Machine-learning estimates for real and hypothetical materials (not calculations)

ML-HSE06 gives silver vanadium trioxide [No. 15] an electronic permittivity of 4.23.
ML-HSE06 predicts that AgF$_6$MgY [No. 102] has an electronic permittivity of 2.12.
ML-r2SCAN+U and HSE06 predicts that FeLiMg$_{14}$O$_{16}$ [No. 5] has an electronic permittivity of 3.11.
ML-r2SCAN and r2SCAN+rVV10 predicts that Mg3Cd3Co2Te3S6 [R3m] has an electronic permittivity of 7.80.
ML-r2SCAN gives neodymium aluminum oxide [No. 52] an electronic permittivity by r2SCAN of 4.22.
ML-HSE06 predicts that ZrV2O6 [Cm] has an electronic permittivity of 5.28.
ML-r2SCAN predicts that layered perovskite BaLa$_4$O$_{15}$Ti$_4$ has an electronic permittivity of 5.46.
ML-r2SCAN gives Ba$_3$Dy$_4$O$_9$ [No. 155] an electronic permittivity by r2SCAN of 3.97.
ML-HSE06 gives barium sulfhydrate [No. 164] an electronic permittivity of 3.22.
ML-r2SCANh predicts that Ge2Nb2O7 [P21] has an electronic permittivity of 4.96.
ML-r2SCAN and r2SCAN+rVV10 gives BaLa2S4 [I-42d] an electronic permittivity of 6.43.
ML-HSE06 predicts that BaBiInS$_4$ [No. 11] has an electronic permittivity of 6.40.
ML-r2SCAN gives CaO$_4$Sr [No. 2] an electronic permittivity of 3.13.
ML-r2SCAN predicts that InAl(PO4)2 [C2/m] has an electronic permittivity by r2SCAN of 2.93.
ML-HSE06 gives AgCsF$_6$Li [No. 111] an electronic permittivity of 2.81.
ML-HSE06 predicts that Be$_2$CaN$_2$ [No. 140] has an electronic permittivity of 4.45.
ML-HSE06 gives CsF$_{12}$Sc$_3$Tl$_2$ [No. 1] an electronic permittivity of 2.40.
ML-HSE06, on the structure from r2SCAN+U predicts that KMg$_2$O$_{12}$Pb$_2$V$_3$ [No. 142] has an electronic permittivity in HSE06 of 4.16.
ML-HSE06 gives BaCaO2 [Pnma] an electronic permittivity of 3.59.
ML-HSE06 gives MgCoF5 [C2/c] an electronic permittivity of 2.33.
ML-HSE06 gives Ge$_2$MgO$_7$Sr$_2$ [No. 113] an electronic permittivity of 2.80.
ML-r2SCAN gives silver antimony disulfide [No. 15] an electronic permittivity by r2SCAN of 8.3.
ML-HSE06 predicts that SrCaZnMoO6 [C2/m] has an electronic permittivity of 4.44.
ML-r2SCAN+U and HSE06 gives FeCrF6 [R-3] an electronic permittivity of 2.63.
ML-r2SCAN gives AgErMo$_2$O$_8$ [No. 12] an electronic permittivity by r2SCAN of 4.48.
ML-HSE06 predicts that Be$_2$MgS$_3$ [No. 160] has an electronic permittivity of 4.53.
ML-HSE06 predicts that Ba2Au(GaO3)2 [C2/m] has an electronic permittivity of 4.07.
ML-HSE06 predicts that CrBiO2Cl2 [C2/c] has an electronic permittivity of 4.68.
ML-HSE06 gives BaMn$_4$O$_{15}$Si$_5$ [No. 2] an electronic permittivity of 2.91.
ML-r2SCAN gives ZnCd2Hg5S8 [P21] an electronic permittivity of 7.74.
ML-r2SCAN predicts that O$_8$Pt$_3$Zr [No. 2] has an electronic permittivity of 7.86.
ML-r2SCAN gives SrAl4O7 [C2/c] an electronic permittivity of 2.68.